ML-r2SCAN predicts that Sc2Ti28V7Co28 (space group Cmme) has a bulk modulus of 162 GPa.
ML-r2SCAN+U gives CaMn8Al3O18 (space group Im-3) a bulk modulus of 206 GPa.
ML-r2SCAN+rVV10 gives RbSrGaPS6 (space group C2) a bulk modulus of 22 GPa.
ML-r2SCAN gives Sc11Zn11Cu4Sn14 (space group P4/mmm) a bulk modulus of 81 GPa.